ML estimates (not calculations):

Task: estimate the ML-r²SCAN+rVV10 result for amorphous SiO2/Ga2O3-doped ZnO (12 mol% SiO2 and 9.3 mol% Ga2O3) (remark: a learned potential made the glass).
Answer: density 5.02 g/cm3

Q: What does ML-r²SCAN+rVV10 give for ScB2(10-11) [P6/mmm] with a Sb2S3(101) [Pnma] overlayer, lattice match 2 (remark: this method failed a lab check)?
A: The ideal work of separation (W_sep) is 1.71 J/m^2.

Q: What does ML-r²SCAN+rVV10 with HSE06 band edges give for I41/amd HfSiO4(110) on P63/mmc CaIn2P2(10-10)?
A: The valence band lineup (HfSiO4 measured from CaIn2P2) is -5.88 eV.

Q: What does ML-r²SCAN+rVV10 give for the (210) surface of cubic Sr2B12H12 [Fm-3, no. 202]?
A: The surface formation energy is 0.43 J/m^2.

Q: What does ML-r2SCAN give for Ba9Zr9ScCN2O19 [P1]?
A: The estimated band-gap energy is 0.00 eV.

Q: What does an ML model of the study of a defect (r²SCAN+rVV10, against HSE06's band edges, with one trapped carrier's self-interaction removed) give for the Ti_{Si} defect in orthorhombic Be2SiS2Cl4 [Ibam, no. 72] (remark: further charges may be stable)?
A: The mid-gap defect formation energy in the most favourable chemical-potential limit is 0.97 eV.

Task: estimate the ML-r²SCAN+rVV10 result for a-As53S21Se26 (remark: a learned potential made the glass).
Answer: density 4.02 g/cm3

Q: What does ML-r²SCAN+rVV10 give for a-Ta2O5-Nb2O5-SrO (23 mol% SrO and 19.5 mol% Nb2O5, balance Ta2O5) (remark: a learned potential made the glass)?
A: The density is 6.52 g/cm3.

Q: What does ML-r2SCAN give for the (110) surface of tetragonal TcPdO4 [I4_1md, no. 109]?
A: The surface formation energy is 1.09 J/m^2.

Task: estimate the ML-r2SCAN result for the (011) surface of K2In2Al2P4O16(OH)2 [P-1] (from the bulk band edges).
Answer: E_vac − E_VBM 7.44 eV

Task: estimate the ML-r²SCAN+rVV10 result for Al(NH3)2I3 [P1].
Answer: conduction-band effective mass 0.40 m_0

Task: estimate the ML-HSE06 result for tetragonal SnTaTi2 [P4/mmm, no. 123].
Answer: estimated band-gap energy 0.00 eV

Q: What does ML-RPBE give for the (001) surface of SrRuB [P4/nmm]?
A: The energy of hydrogen adsorption with the revised Perdew–Burke–Ernzerhof (RPBE) functional is -0.50 eV.

Task: estimate the ML-r²SCAN+D3 result for a-S5Sb22Se67Te6 (remark: a learned potential made the glass).
Answer: formation energy -0.04 eV/atom

Q: What does ML-r²SCAN+rVV10 give for P63/mcm Mn5Ge3(10-10) on P21/m HfSe3(10-1) (remark: this method failed a lab check)?
A: The ideal work of separation (W_sep) is 1.36 J/m^2.

Q: What does ML-r2SCAN give for amorphous O71Al29 oxynitride with 37% N (remark: a learned potential made the glass)?
A: The formation energy is -2.38 eV/atom.

Q: What does ML-r²SCAN+rVV10 with HSE06 band edges give for Ir(001) in contact with La2SiO5(100)?
A: The n-type Schottky barrier is 3.29 eV.

Task: estimate the ML model of a dielectric-dependent hybrid with spin–orbit coupling result for the BiAlO3/SrSn0.5Zr0.5O3 heterojunction (substrate: LaGa0.5Sc0.5O3(001)) (remark: this method failed a lab check).
Answer: conduction band lineup (SrZr0.5Sn0.5O3 measured from BiAlO3) 2.86 eV

Q: What does ML-r2SCAN give for Na3Mg2Tl6PbF18 [C2]?
A: The conduction-band effective mass is 4.5 m_0.

Task: estimate the ML-r²SCAN with HSE06 band edges result for MoIr on SiGe(110) (remark: this method failed a lab check).
Answer: n-type Schottky barrier 0.72 eV

Q: What does ML-r²SCAN+rVV10 with HSE06 band edges give for TaN(100) [Fm-3m] deposited on CaMg2N2(0001) [P-3m1] (remark: this method failed a lab check)?
A: The n-type Schottky barrier is 1.40 eV.

Task: estimate the ML-r²SCAN+U and HSE06 result for LiYP2O7 [P21].
Answer: low-frequency dielectric constant 6.21

Q: What does ML-r2SCAN give for orthorhombic ZnPt3Ba4 [Pmm2, no. 25]?
A: The Drude plasma energy ħΩ_p is 2.83 eV.

Q: What does ML-r²SCAN+rVV10 give for a-Mg0.87Zn0.13O (remark: a learned potential made the glass)?
A: The Young's modulus (Y) is 119 GPa.

Q: What does ML-HSE06 give for the Na_{Cd} defect in tetragonal CdCuAgSiTe4 [I-4, no. 82] (remark: further charges may be stable)?
A: The (-1/0) level relative to the valence band maximum is 0.04 eV.

Q: What does ML-r2SCAN give for the (130) surface of orthorhombic As3PdB3 [Cmcm, no. 63]?
A: The electron work function is 4.99 eV.

Task: estimate the ML-r²SCAN+rVV10 result for P-3m1 Co2AlSi2(0001) on I-42m Ag2BaGeS4(110) (remark: this method failed a lab check).
Answer: ideal work of separation (W_sep) 1.09 J/m^2

Q: What does ML-r2SCAN give for Sc6ZrC4 [P63/mmc]?
A: The bulk modulus B_0 is 102 GPa.

Q: What does ML-DD-RSH-CAM give for the Vac_{S} defect in cubic TbNaS2 [Fd-3m, no. 227] (remark: further charges may be stable; 4f levels left out)?
A: The (-1/0) level relative to the valence band maximum is 3.73 eV.

Task: estimate the ML-r²SCAN+rVV10 result for the Mo(100)/single-layer WSSe (S side down) junction.
Answer: unrelaxed work of separation W_sep 1.97 J/m^2

Task: estimate the ML-r²SCAN+rVV10 with HSE06 band edges result for Pt3Sn(111) on BaO(110) (rock salt structure).
Answer: n-type Schottky barrier 1.20 eV

Q: What does ML-r²SCAN, quasi-harmonic to first order give for cubic Ga8Ir16HfMg7 [Fm-3m, no. 225]?
A: The mean linear thermal expansion coefficient at 300 K from r2SCAN is 8.7 10⁻⁶/K.